Estimates for ideal, clean interfaces

1. LiTl (110) (Pm$\bar{3}$m) on top of Cu$_{2}$SnTe$_{3}$ (010) (Imm2): ML-estimated r2SCAN+rVV10 work of separation 0.87 J/m2
2. Im-3m W(100) on Pnma PtSi(011): ML-estimated r2SCAN+rVV10 work of separation 4.32 J/m2